{"formula": "ErLiS2", "sg": "R-3m", "xc": "ML-r²SCAN+rVV10", "highest Γ-point LO phonon wavenumber [cm-1]": 361}